Machine-learning estimates, not calculations

When the nearest-neighbour configuration of Sc substituting for Ge and Y substituting for Ge in quartz-type GeO2 is calculated with ML-HSE06 (remark: shallow levels aren't counted), the charge transition level (-1/-2) below the conduction band minimum is 2.32 eV. We ran ML-HSE06 on La on the Zr sublattice directly beside P substituting for O in m-ZrO2 (remark: shallow levels aren't counted) and found that its +2/+1 level below the conduction band minimum is 2.56 eV. We ran estimated HSE06 on Nb on Hf's site next to Ti on Hf's site in baddeleyite-type HfO2 (remark: shallow levels aren't counted) and found that its -1/-2 transition level relative to the CBM (downward) is 0.92 eV. We ran estimated HSE06 on the Sc_C-C_i pair in cubic diamond (C) (remark: shallow levels aren't counted) and found that its 0/-1 thermodynamic level below the CBM is 2.36 eV.